Neural-network predictions for materials that may not exist (not calculations)

ML-r2SCAN+rVV10 predicts that Ni(111) on TaN-ended Ta2N(−12−11) (ε-Fe2N structure) (remark: this method failed a lab check) has a min(W_sep, 2γ_metal) of 4.50 J m⁻². ML-r2SCAN+rVV10 gives CuAu(101) on a VN(001) substrate (remark: this method failed a lab check) a min(W_sep, 2γ_metal) of 1.64 J m⁻². ML-r2SCAN+rVV10 gives CuAu(101) on a LaOBr(001) substrate (remark: this method failed a lab check) a min(W_sep, 2γ_metal) of 0.388 J m⁻². ML-r2SCAN+rVV10 gives Ag(111) on AlN(11−20) (wurtzite structure) (remark: this method failed a lab check) a min(W_sep, 2γ_metal) of 1.24 J m⁻². ML-r2SCAN+rVV10 gives Ru(0001) on a LaInO3(100) substrate (remark: this method failed a lab check) a min(W_sep, 2γ_metal) of 2.06 J m⁻². ML-r2SCAN+rVV10 gives Cu(111) on a corundum-structured Ga2O3(11−20) substrate (remark: this method failed a lab check) a min(W_sep, 2γ_metal) of 1.24 J m⁻². ML-r2SCAN+rVV10 gives Sb(0001) on YTaO4(010) (M′-fergusonite structure) (remark: this method failed a lab check) a min(W_sep, 2γ_metal) of 0.300 J m⁻². ML-r2SCAN+rVV10 predicts that Pt3Sn(111) on a BaWO4(101) substrate (remark: this method failed a lab check) has a min(W_sep, 2γ_metal) of 0.58 J m⁻². ML-r2SCAN+rVV10 predicts that NiAl(110) on a W2B(101) substrate (remark: this method failed a lab check) has a min(W_sep, 2γ_metal) of 3.97 J m⁻². ML-r2SCAN+rVV10 gives Ir(111) on an AlF3(10−10) substrate (remark: this method failed a lab check) a min(W_sep, 2γ_metal) of 0.308 J m⁻². ML-r2SCAN+rVV10 gives Tl(0001) on HfC(110) (rock salt structure) (remark: this method failed a lab check) a min(W_sep, 2γ_metal) of 0.92 J m⁻². ML-r2SCAN+rVV10 predicts that Cr(110) on a β-gallia-structured Ga2O3(100) substrate (remark: this method failed a lab check) has a min(W_sep, 2γ_metal) of 1.42 J m⁻².